Properties predicted by machine learning for possibly hypothetical materials:

We ran ML-r²SCAN on Ga2Si2O7 in No. 12 and found that its index of refraction (n) is 1.8. We ran ML-HSE on Mg3SrV2O9 in I41/amd and found that its index of refraction (n) is 1.8. We ran ML-HSE on InYCaBaTe4 in No. 10 and found that its index of refraction (n) is 2.8. We ran ML-HSE on Ti2MgO5 in No. 63 and found that its index of refraction (n) is 2.0. When ZnPdSO6 in P-31c is calculated with ML-r²SCAN, the index of refraction (n) is 2.5. When Na2AgScF6 in R3 is calculated with ML-r²SCAN, the index of refraction (n) is 1.48. We ran ML-r2SCAN+rVV10 and PBEsol+U on LiCrAs2S2O4 in P2/c and found that its index of refraction (n) is 2.4. We ran ML-HSE on Ba4ZrTi3S12 in Pmn21 and found that its index of refraction (n) is 2.8. We ran ML-HSE06, on the structure from r2SCAN+U, of the electrons alone, at long wavelengths on CoWP2O8 in No. 11 and found that its index of refraction (n) is 1.8. We ran ML-HSE06, on the structure from r2SCAN+U, of the electrons alone, at long wavelengths on Lu2Ge2O7 in No. 227 and found that its index of refraction (n) is 2.0. When Ag2Zn(CO3)2 in R-3 is calculated with ML-r2SCAN, of the electrons alone, at long wavelengths, the index of refraction (n) is 1.9. When Ba3SrF8 in I4/mmm is calculated with ML-r²SCAN, the index of refraction (n) is 1.50.